Surrogate-model predictions

Pb(111) on OsO2(101) (rutile structure) by ML-predicted r²SCAN+rVV10 (remark: this method has passed no lab check, and failed one on pairs that react) → interfacial work of separation 1.11 J/m^2
film of AgI(110) on ZnSb$_{2}$O$_{6}$(100) by ML-predicted r²SCAN+rVV10 → interfacial work of separation 0.45 J/m^2